{"compound": "Ni3La13Te8", "space_group": "P-4n2, no. 118", "method": "ML-r²SCAN+rVV10", "ΔE_f [eV atom⁻¹]": -1.3}
{"compound": "amorphous Si0.47Y0.37Al0.16Ox", "method": "ML-r²SCAN+rVV10", "remark": "a learned potential made the glass", "E [GPa]": 94}